Surrogate-model predictions

ML-estimated r²SCAN+rVV10 gives a cubic LuRh2 (100)/rhombohedral SrSn2As2 (0001) stack a work per unit area to separate the interface into two free surfaces of 2.3 J m-2. ML-estimated r²SCAN+rVV10 gives a cubic Co2MnGa (110)/hexagonal AgCoO2 (10-10) stack (remark: this method failed a lab check: work of separation) a work per unit area to separate the interface into two free surfaces of 2.2 J m-2. ML-estimated r²SCAN+rVV10 predicts that a CrB-type TaB (001)/hexagonal CaAgAs (10-10) stack (remark: this method failed a lab check: work of separation) has a work per unit area to separate the interface into two free surfaces of 2.4 J m-2. ML-estimated r²SCAN+rVV10 predicts that an orthorhombic NbB (111)/trigonal CaMg2Bi2 (10-11) stack (remark: this method failed a lab check: work of separation) has a work per unit area to separate the interface into two free surfaces of 1.7 J m-2.